Estimates, from a fitted model

# ML-estimated Young's modulus [GPa]; ML-estimated Debye temperature [kelvins]
Nb3Al2, 240 448
Hf0.6Ta0.4B2 [No. 191], 556 671
Hf0.18Zr0.82B2 [No. 191], 520 857
CuPd3, 140 289
ZrFeSb, 160 328
NiC4O2, 60 396
Sm2BaAl2O7, 240 528
La2Zr2S7, 90 305